Surrogate-model predictions for known or invented materials.

When Ca4 Se5 Te2 (P-1, triclinic) is calculated with ML-r²SCAN, the mean lattice thermal conductivity with one isotope of each element at 300 K by the Boltzmann equation in r2SCAN is 1.55 W/(m K).

We ran ML-r²SCAN on KNiF5 (P21/c) (at 300 K) and found that its isotopically pure lattice thermal conductivity is 0.91 W/(m K).

We ran ML-r2SCAN+U on Be1 Fe1 I1 O10 Pb1 Sm2 (P312, trigonal) (for T = 300 K) and found that its isotopically pure lattice thermal conductivity is 2.30 W/(m K).

When Se3 Si1 (P21, monoclinic) (temperature: 300) is calculated with ML-r2SCAN+rVV10, the mean lattice thermal conductivity with one isotope of each element at 300 K by the Boltzmann equation in r2SCAN is 1.48 W/(m K).

We ran ML-r²SCAN on Ca2 F8 Mo1 Zr1 (P21, monoclinic) (for T = 300 K) and found that its isotopically pure lattice thermal conductivity is 2.31 W/(m K).

We ran ML-r²SCAN on Ba1 Mg5 Se6 (C2/m, monoclinic) (for T = 300 K) and found that its isotopically pure lattice thermal conductivity is 1.23 W/(m K).

When As2 Hf1 O7 (P-1, triclinic) is calculated with ML-r²SCAN, the mean lattice thermal conductivity with one isotope of each element at 300 K by the Boltzmann equation in r2SCAN is 2.81 W/(m K).

When Ge1 K2 O3 (Cmc21, orthorhombic) is calculated with ML-r²SCAN, the mean lattice thermal conductivity with one isotope of each element at 300 K by the Boltzmann equation in r2SCAN is 1.74 W/(m K).

When Cd2 Ge1 P4 Si1 (P4/mcc, tetragonal) (for T = 300 K) is calculated with ML-r2SCAN+rVV10, the isotopically pure lattice thermal conductivity is 12.6 W/(m K).

When Dy2 O5 Zr1 (Pnma, orthorhombic) (for T = 300 K) is calculated with ML-r²SCAN, the isotopically pure lattice thermal conductivity is 6.0 W/(m K).

When YAgSSe (P21) (at 300 K) is calculated with ML-r2SCAN+rVV10, the isotopically pure lattice thermal conductivity is 1.22 W/(m K).

We ran ML-r²SCAN on Co1 S4 Zn3 (P-43m, cubic) (for T = 300 K) and found that its isotopically pure lattice thermal conductivity is 36 W/(m K).